## largely disordered Ba3Nb on a-HfSiO4, with 4.5 O/nm² at the interface
ML-r2SCAN meta-GGA results
remark: a learned potential made the glass; this method failed a lab check
effective work function (EWF): 3.49 eV

## Cu (111)/KBr (110) (rock salt structure) stack
ML-r2SCAN+rVV10 with HSE06 band edges results
n-type Schottky barrier: 2.30 eV

## Ti5Ge4 (P41212), neutral Ge vacancy, Ge-rich
ML-r2SCAN meta-GGA results
formation energy E_f: 2.94 eV

## ScAl3/N-terminated diamond (110) interface
ML-r2SCAN with HSE06 band edges results
remark: this method failed a lab check
n-type Schottky barrier: 2.48 eV

## NbO (100) on a Mg2V2O7 (001) substrate
ML-r2SCAN+rVV10 with HSE06 band edges results
remark: this method failed a lab check
n-type Schottky barrier: 0.47 eV

## TiS2/ML α-In2Se3 (tetrahedral In down) contact
ML-r2SCAN+rVV10 results
W_ad (unrelaxed): 0.24 J/m^2

## SrC6 (Pm-3m), neutral Sr vacancy defect, Sr-rich
ML-r2SCAN meta-GGA results
formation energy E_f: 2.48 eV

## ordered BaAgSb0.25As0.75 (R-3m)
ML-r2SCAN meta-GGA results
estimated VBM–CBM gap: 0.14 eV

## BaBiO2Br (Cmcm)
ML-HSE06 hybrid DFT results
estimated VBM–CBM gap: 4.23 eV

## Mn2Ag2GeF14 (P3m1)
ML-r2SCAN+U results
estimated VBM–CBM gap: 0.51 eV

## film of SiC (110) (F-43m) on GaAs (111)B, lattice match 3
ML-r2SCAN+rVV10 with HSE06 band edges results
band offset VBM(film) − VBM(substrate): -1.03 eV

## amorphous B69W26Na5 oxide
ML-r2SCAN meta-GGA results
remark: a learned potential made the glass
ε_s: 5.93